- amorphous Te30Zr31Ta22Si17 oxide: ML-r2SCAN+rVV10 (remark: a learned potential made the glass) density 5.40 g/cm³
- MgTa<sub>2</sub>Te<sub>2</sub>O<sub>10</sub> (space group P-1): ML-r2SCAN+U mean electron mass 1.66 electron masses
- Si0.21875Ge0.65625Sn0.125/Si0.03125Ge0.96875 on Si0.6875Ge0.3125(001): ML-HSE06 + spin-orbit coupling (remark: this method failed a lab check) hole barrier from the first layer into the second 0.09 eV
- NaMgGeO<sub>2</sub>F<sub>3</sub> (space group C2): ML-HSE06 estimated band gap 6.01 eV